Predictions of a model fitted to DFT for possibly hypothetical materials (not calculations):

## ZrAc$_{2}$O$_{5}$ in Cmcm, No. 63, (130) facet, from the bulk band edges
ML-HSE06 results
valence band maximum below the vacuum level: 5.57 eV

## X2 oxyorthosilicate-type Y$_{2}$SiO$_{5}$(001)–Pt$_{3}$Sn(111) interface
ML-r2SCAN+rVV10 with HSE06 band edges results
n-SBH: 3.88 eV

## potassium tetraperoxoniobate(V) in I-42m, No. 121
ML-HSE06 results
high-frequency dielectric constant ε$_{∞}$: 2.58

## Ba$_{3}$Sb$_{14}$ in P2$_{1}$/c, No. 14
ML-r2SCAN results
effective hole mass: 1.07 m₀

## amorphous Ta$_{0.8}$Sr$_{0.2}$O$_{x}$N$_{y}$ (N/(N+O) = 0.28)
ML-r2SCAN results
remark: a learned potential made the glass
predicted E$_{g}$ (with band tails): 2.73 eV

## amorphous Ge$_{13}$La$_{49}$S$_{38}$
ML-r2SCAN with HSE06's shift results
remark: a learned potential made the glass; this method failed a lab check
predicted optical gap E$_{opt}$ from Tauc extrapolation: 2.24 eV

## K$_{6}$SbO$_{5}$Br in F-43m, No. 216
ML-r2SCAN+rVV10 results
effective hole mass: 21.7 m₀

## junction between In$_{0.4375}$Ga$_{0.5625}$As$_{0.375}$Sb$_{0.625}$ and In$_{0.875}$Ga$_{0.125}$As$_{0.5}$P$_{0.5}$ (substrate: Si$_{0.03}$Ge$_{0.97}$(001))
ML-HSE06 + SOC results
remark: this method failed a lab check
valence band offset ΔE$_{v}$ (positive if lower in In$_{0.875}$Ga$_{0.125}$As$_{0.5}$P$_{0.5}$): 0.92 eV

## ScClF6 in Cmcm
ML-r2SCAN results
effective hole mass: 6.5 m₀

## GaY$_{2}$Si$_{2}$ in Immm, No. 71
ML-r2SCAN results
direction-averaged coefficient of linear thermal expansion (CLTE) at 300 K: 12.0 ppm/°C

## BiTe in P-3m1, Bi migration by the vacancy mechanism, path: the easiest
ML-r2SCAN+rVV10 on a learned potential's paths results
activation barrier for hopping: 1.44 eV

## Gd$_{9}$La$_{7}$Si$_{8}$O$_{40}$ in P1, No. 1
ML-r2SCAN results
high-frequency dielectric constant ε$_{∞}$: 3.71